Approximate values from a learned model for possibly hypothetical materials:

We ran ML-r²SCAN with hybrid band edges on amorphous In0.9Al0.1O1.5 on monolayer MoS2 (remark: a learned potential made the glass; this method failed a lab check) and found that its conduction-edge offset (barrier for electrons) is -0.66 eV.

We ran ML-r²SCAN with hybrid band edges on amorphous Tm0.9Nb0.1O1.6 on InGaAs2 (remark: a learned potential made the glass; this method failed a lab check; 4f levels left out) and found that its conduction-edge offset (barrier for electrons) is 2.58 eV.